ML-hybrid DFT (HSE06) gives monoclinic Mn2O6TiV in P2 a predicted E_gap of 2.29 eV.
ML-r²SCAN+U predicts that the (100) surface of orthorhombic Fe3LaO12V3 in P212121 (from the bulk band edges) has a VBM depth below vacuum of 5.14 eV.
ML-DFT (r2SCAN) predicts that rhombohedral NiRuSb2Zr2 in R3m (remark: without LO-TO splitting) has a highest phonon wavenumber at q = 0 (without LO–TO splitting) of 232 1/cm.
ML-DFT (r2SCAN) gives a solid solution of palladium in tantalum at a temperature of 450 K an intergranular segregation free energy of -0.56 eV.